a-La0.33C0.08N0.35H0.24 (mass density 2.176 g cm⁻³) was studied in ML-r2SCAN meta-GGA (remark: a learned potential made the glass), where its ε(0) equals 19.5. Within ML-r2SCAN meta-GGA, amorphous Zn30Sn29La26Pd15 oxide (remark: a learned potential made the glass) is found to have an ε(0) of 17.6. Within ML-r2SCAN meta-GGA, amorphous Ga45Sn29In26 oxide (remark: a learned potential made the glass) is found to have an ε(0) of 13.9. a-H-N-Si (34 at.% N and 24 at.% Si, balance H, mass density 1.779 g cm⁻³) was studied in ML-r2SCAN meta-GGA (remark: a learned potential made the glass), where its ε(0) equals 4.66.